Read every value below as a machine-learned estimate of what the stated method would give, not as a calculation or measurement. Some random noise has been added.

For a Cr–Ta defect pair (Cr$_{\mathrm{i}}$–Ta$_{\mathrm{i}}$) in 2H-aluminum nitride, we find the surrogate HSE06 binding energy (positive if they attract) (between neutral defects) to be 1.98 eV.
Q: What is the surrogate HSE06 pairing energy (isolated defects minus complex) for neutral defects for Sb at the O position next to Sn at the Ce position (SbO–SnCe) in fluorite CeO₂? A: 4.51 eV.
The entry for a defect pair of Ag at an interstitial site and a Li atom occupying a Ge lattice site in rutile GeO$_{2}$ (#136) records the surrogate HSE06 E$_{bind}$ (neutral defects, energy released on pairing) as 5.0 eV.
The surrogate HSE06 functional places the association energy for neutral defects (energy cost of separating the pair) for the Ca-Sc pair (Ca_{In}–Sc_{i}) in bixbyite In2O3 (Ia-3) at about 3.7 eV.
As for the Mo(i)-Cd(Ga) associate in GaP, the binding energy (positive if bound) for neutral defects with surrogate HSE06 comes out at about 2.4 eV.
Entry for Pt on Si's site next to Te on O's site in α-quartz SiO2 (P3221): surrogate HSE06 binding energy Eb for neutral defects (isolated defects minus complex) = 2.76 eV.
Within surrogate HSE06, the binding energy (positive if they attract) (between neutral defects) for H<sub>O</sub>–In<sub>Sc</sub> in C-type Sc<sub>2</sub>O<sub>3</sub> comes to 0.2 eV.
What does surrogate HSE06 give for the binding energy (positive if they attract) (between neutral defects) of the Ti interstitial complexed with a substitutional Sn impurity at the B site in zinc-blende BN? 0.4 eV.
For a system consisting of Mn in an interstitial position paired with a substitutional Sn impurity at the Ce site in ceria (CeO2), the surrogate HSE06 binding energy of the complex for neutral pair from neutral constituents (> 0 is attractive) is 2.14 eV.
With surrogate HSE06, the association energy (energy released on pairing) for neutral defects for Sc on C's site next to interstitial W in C (Fd-3m) is about 6.7 eV.
System: the Sc–F complex (Sc(i)–F(O)) in bixbyite indium oxide; functional: surrogate HSE06; binding energy for neutral pair from neutral constituents (> 0 is attractive): -1.4 eV.
Here the binding energy (positive if bound) for neutral pair from neutral constituents for the F_P–F_P center in 3C-gallium monophosphide is given by surrogate HSE06 as 1.2 eV.
Using surrogate HSE06, we find that the E_bind (neutral defects, energy cost of separating the pair) for a nearest-neighbor P_O–N_i pair in C-type yttrium oxide is about 3.75 eV.
The surrogate HSE06 E_bind (energy released on pairing) for neutral defects for a barium atom occupying a gallium lattice site adjacent to an oxygen atom occupying a nitrogen lattice site (Ba_Ga–O_N) in alpha-gallium(III) nitride is 3.87 eV.
Question: For the As(Se)-Ta(i) associate in cubic zinc(II) selenide, what is the binding energy Eb (neutral pair from neutral constituents, > 0 is attractive) in surrogate HSE06? Answer: about 2.76 eV.
When a complex of palladium substituting for gallium and a titanium interstitial in cubic GaAs is treated with surrogate HSE06, the binding energy of the complex (positive means attraction) for neutral defects is about 1.91 eV.
